Task: estimate the ML-r2SCAN result for a (31-1) slab of monoclinic Nb<sub>5</sub>ScN<sub>4</sub> (No. 12).
Answer: vacuum work function 3.32 eV

Task: estimate the ML-r2SCAN result for the (110) surface of Cs2CuInBi2 (P4/mmm).
Answer: vacuum work function 2.49 eV

Q: What does ML-r2SCAN+rVV10 give for a (011) slab of orthorhombic Te<sub>14</sub>Pt<sub>2</sub>SeS<sub>7</sub> (No. 71)?
A: The vacuum work function is 5.10 eV.

Q: What does ML-r2SCAN+rVV10 give for a (110) slab of monoclinic Au<sub>3</sub>SrBa<sub>7</sub> (No. 8)?
A: The vacuum work function is 2.47 eV.